Compound, Symmetry, Method, Result
YIn6, "P4/nbm, #125", ML-r2SCAN, α_s (opaque sample) 29.3 %
cesium perbromate (CsBrO4), "I41/amd, #141", ML-r2SCAN, Debye sound velocity v_D 1.52 km/s
KLi2Sb, "Fm-3m, #225", ML-r2SCAN, transverse sound velocity 2.40 km/s
BaSr(O2)2, "Cmc21, #36", ML-r2SCAN+rVV10 shifted to the HSE06 gap, 589 nm birefringence 0.124
LaCuO2, "Immm, #71", ML-r2SCAN with spin–orbit coupling, hole-band spin splitting 0.00 meV
BaPbMnSe3, "P-1, #2", ML-r2SCAN+rVV10 and HSE06, refractive index anisotropy (Δn) 0.181
La2H2IBr3, "P3m1, #156", ML-r2SCAN shifted to the HSE06 gap with spin–orbit coupling, lowest photon energy with direct absorption coefficient α_dir ≥ 1 μm⁻¹ 4.20 eV
BiCr6S8, "R-3, #148", ML-r2SCAN, optical reflectivity R at 550 nm 38.0 %